Machine-learning estimates, not calculations

Within surrogate r2SCAN+rVV10, BP (100)/Ca4P2O (001) is found to have a separation work of 2.66 J m-2.
Within surrogate r2SCAN+rVV10, Fm-3m Cu(100) on P6/mmm NbAu2(11-20) is found to have a separation work of 3.7 J m-2.
Pm-3m CuAu3(111) on P63/mmc Ta2GaC(0001) was studied in surrogate r2SCAN+rVV10, where its separation work equals 3.99 J m-2.
Within surrogate r2SCAN+rVV10, Pbam Ru5Si3(100) on Pm-3m FeCo(110) is found to have a separation work of 4.26 J m-2.
Cu2GeTe3 (010)/CoPt (101) was studied in surrogate r2SCAN+rVV10, where its separation work equals 1.64 J m-2.
Within surrogate r2SCAN+rVV10, ZrSi2 (010)/YIr2 (100) is found to have a separation work of 5 J m-2.
HfIr3 (110)/NbTe4 (100) was studied in surrogate r2SCAN+rVV10, where its separation work equals 2.34 J m-2.
SrMg2Bi2 (0001)/InP (110) was studied in surrogate r2SCAN+rVV10, where its separation work equals 0.85 J m-2.
Within surrogate r2SCAN+rVV10, cubic CuI (110)/NdOCl (001) is found to have a separation work of 0.21 J m-2.
Within surrogate r2SCAN+rVV10, I4/mmm Mn2Au(001) on Pm-3m Ba3SnO(100) is found to have a separation work of 1.62 J m-2.
Within surrogate r2SCAN+rVV10, bcc W (110)/CaMg2N2 (0001) (remark: this method failed a lab check: work of separation) is found to have a separation work of 1.31 J m-2.
Pnma GdAlO3(110) on P21/c La2Si2O7(001) was studied in surrogate r2SCAN+rVV10, where its separation work equals 2.08 J m-2.
Within surrogate r2SCAN+rVV10, IrGe4 (10-11)/Sc2C (0001) is found to have a separation work of 2.91 J m-2.
CoPt (100)/MgCl2 (0001) was studied in surrogate r2SCAN+rVV10 (remark: this method failed a lab check: work of separation), where its separation work equals 0.4 J m-2.
Co2FeAl (111)/BaO2H2 (001) was studied in surrogate r2SCAN+rVV10 (remark: this method failed a lab check: work of separation), where its separation work equals 1.15 J m-2.
Within surrogate r2SCAN+rVV10, Pbcn W2C(101) on Fm-3m Ag(110) is found to have a separation work of 2.6 J m-2.
Within surrogate r2SCAN+rVV10, Re(0001) on MgAl2O4(001) (spinel structure) (remark: this method failed a lab check: a work of adhesion's change between two substrates) is found to have an ideal work of separation (W_sep) of 0.9 J m-2.
Y2C (0001)/RbIO3 (11-20) was studied in surrogate r2SCAN+rVV10 (remark: this method failed a lab check: work of separation), where its separation work equals 6.07 J m-2.
Zn2SnO4 (001) [spinel (100)]/cubic CuI (100) was studied in surrogate r2SCAN+rVV10, where its separation work equals 0.94 J m-2.
Within surrogate r2SCAN+rVV10, TmMg (100)/tetragonal ZrO2 (101) (remark: this method failed a lab check: work of separation) is found to have a separation work of 1.94 J m-2.
Within surrogate r2SCAN+rVV10, cubic HfO2 (111)/LiI (111) is found to have a separation work of 0.58 J m-2.
Within surrogate r2SCAN+rVV10, SrMg (100)/SrCaGe (001) (remark: this method failed a lab check: work of separation) is found to have a separation work of 1.06 J m-2.
Within surrogate r2SCAN+rVV10, 1T'-MoTe2 (001)/NdGa2 (0001) is found to have a separation work of 1.7 J m-2.
Within surrogate r2SCAN+rVV10, YAlO3 (110)/InF3 (0001) is found to have a separation work of 1.45 J m-2.
Within surrogate r2SCAN+rVV10, Gd2BiO2 (103)/Ga4GeO8 (20-1) (remark: this method failed a lab check: work of separation) is found to have a separation work of 1.02 J m-2.
Na (110)/TiSi2 (010) (C54 type) was studied in surrogate r2SCAN+rVV10 (remark: this method has passed no lab check, and failed one on pairs that react), where its ideal work of separation (W_sep) equals 1.19 J m-2.
Within surrogate r2SCAN+rVV10, Ti2AlN (0001)/PrMg2 (111) is found to have a separation work of 2.71 J m-2.
Within surrogate r2SCAN+rVV10, Ta (110)/ZnSiAs2 (100) (remark: this method failed a lab check: work of separation) is found to have a separation work of 2.83 J m-2.
Within surrogate r2SCAN+rVV10, P4/nmm Ta2Se(001) on Fdd2 Ag2O3(010) (remark: this method failed a lab check: work of separation) is found to have a separation work of 2.01 J m-2.
Within surrogate r2SCAN+rVV10, Nb (111)/In (101) is found to have a separation work of 2.87 J m-2.
Within surrogate r2SCAN+rVV10, TiAl3 (001)/TmMg (110) is found to have a separation work of 2.74 J m-2.
PdCoO2 (01-12)/Ta2Se (001) was studied in surrogate r2SCAN+rVV10, where its separation work equals 0.65 J m-2.